Estimated by a model fitted to DFT

Task: estimate the surrogate r²SCAN+rVV10 result for ScPt3(100) on ScNiSb(100) (remark: this method failed a lab check: work of separation).
Answer: interfacial work of separation 3.4 J m⁻²

Task: estimate the surrogate r²SCAN+rVV10 result for R-3m NaYS2(0001) on Cmcm CaSO4(100).
Answer: interfacial work of separation 0.4 J m⁻²

Task: estimate the surrogate r²SCAN+rVV10 result for Pt(001) bonded to CrB-structured VB(111) (remark: this method has passed no lab check, and failed one on pairs that react).
Answer: interfacial work of separation 4.9 J m⁻²

Task: estimate the surrogate r²SCAN+rVV10 result for Pd5B2(201) on WB(001).
Answer: interfacial work of separation 3.6 J m⁻²

Task: estimate the surrogate r²SCAN+rVV10 result for NbAs(001) on RbI(100) (remark: this method failed a lab check: work of separation).
Answer: interfacial work of separation 0.7 J m⁻²

Q: What does surrogate r²SCAN+rVV10 give for Fm-3m Rb2O(110) on P3121 GaPO4(10-12)?
A: The interfacial work of separation is 1 J m⁻².

Q: What does surrogate r²SCAN+rVV10 give for Zr5Te6(10-10) on MnIr(110)?
A: The interfacial work of separation is 2.6 J m⁻².

Q: What does surrogate r²SCAN+rVV10 give for NdCd(110) on GaP(110) (remark: this method failed a lab check: work of separation)?
A: The interfacial work of separation is 2 J m⁻².